{"compound": "CeNiBr₆", "space_group": "P3̄1m, trigonal", "method": "ML-r2SCAN+U+rVV10", "energy offset ΔE to the next same-spin valence band [eV]": 0.018}
{"compound": "La₄Cu₄GePb₂O₁₆", "space_group": "P1̄, triclinic", "method": "ML-r2SCAN+U", "maximum spin moment within an atomic sphere [μB]": 0.67}
{"compound": "film of rhombohedral RbDyS₂(0001) on rhombohedral B(101̄1)", "method": "ML-r2SCAN+rVV10", "interface dipole [eV]": -3.46}
{"compound": "La5Ga2Te2", "space_group": "P3m1", "method": "ML-r2SCAN+rVV10", "RMS Fermi velocity [×10⁵ m/s]": 1.88}
{"compound": "amorphous Si58Ba21Al12Mo9 oxide", "method": "ML-r2SCAN+rVV10", "remark": "a learned potential made the glass", "mean bond length ⟨d⟩ [angstrom]": 2.066}
{"compound": "Ti₅La₅Si₆", "space_group": "Amm2, orthorhombic", "method": "ML-r2SCAN", "spectral reflectance R(λ) at 450 nm [%]": 47.7}
{"compound": "CoRh₆Mg", "space_group": "C2/m, monoclinic", "method": "ML-r2SCAN", "electronic density of states at the Fermi level N(EF) [per eV per atom]": 0.81}
{"compound": "orthorhombic Ni₂Si", "method": "ML-r2SCAN", "resistivity × MFP, worst axis [×10⁻¹⁶ Ω m²]": 14.6}
{"compound": "Ca₂I₄FeSb₃", "space_group": "P4̄m2, tetragonal", "method": "ML-r2SCAN", "spin polarisation of the current [%]": -1}
{"compound": "TiV₃N₄", "space_group": "Pm3̄m, cubic", "method": "ML-r2SCAN", "spectral reflectance R(λ) at 633 nm [%]": 64.1}
{"compound": "Hf₃Ti₉NbPd₉N₄", "space_group": "R3̄m, rhombohedral", "method": "ML-PBEsol", "density of states at the Fermi energy [per eV per atom]": 0.74}
{"compound": "Ca3PtAu", "space_group": "C2/m", "method": "ML-r2SCAN", "density ρ [g/cm^3]": 6.32}
{"compound": "Ac₂InN₂", "space_group": "I4/mmm, tetragonal", "method": "ML-r2SCAN", "density of states at the Fermi energy [per eV per atom]": 0.356}
{"compound": "Pb₄GeO₅", "space_group": "I4, tetragonal", "method": "ML-r2SCAN+rVV10 shifted to the HSE06 gap", "direct absorption coefficient at 589 nm [per μm]": 0.2}
{"compound": "ordered TiSn₀.₁₂₅Si₀.₈₇₅", "space_group": "P1̄, triclinic", "method": "ML-r2SCAN", "maximum phonon frequency [1/cm]": 459}
{"compound": "Ti₆Ge₂As", "space_group": "P6̄2m, hexagonal", "method": "ML-r2SCAN", "44 component of the elastic stiffness tensor in Voigt notation [GPa]": 97.4}
{"compound": "ordered Sr₀.₅Ca₀.₅AgF₃", "space_group": "P2₁/c, monoclinic", "method": "ML-r2SCAN", "universal elastic anisotropy index": 1.09}
{"compound": "Na₂ZrO₃", "space_group": "Fddd, orthorhombic", "method": "ML-r2SCAN", "centroid of the phonon DOS [1/cm]": 314}
{"compound": "Nb₅ZrN₆", "space_group": "P6̄m2, hexagonal", "method": "ML-r2SCAN", "modulus of hydrostatic compression [GPa]": 309}
{"compound": "Co₄Ni₇Ir", "space_group": "R3̄m, rhombohedral", "method": "ML-r2SCAN", "net magnetization [T]": 1.182}
{"compound": "Na16Sn3Pb21S32", "space_group": "Pmmn", "system": "at 300 K", "method": "ML-r2SCAN", "percent of heat-carrying phonon scattering due to four-phonon processes": 14.0}
{"compound": "La₂MgAg₄Mo₃", "space_group": "Cmcm, orthorhombic", "method": "ML-r2SCAN", "Im ε_inter at ħω = 1 eV": 40.8}
{"compound": "LiBa5GaN3F5", "space_group": "Pnma", "method": "ML-r2SCAN + SOC", "conduction-band spin splitting [meV]": 0.0}
{"compound": "VPd₃P₃", "space_group": "Cm, monoclinic", "method": "ML-r2SCAN+rVV10", "absolute value of the spin polarization at EF [%]": 0.7}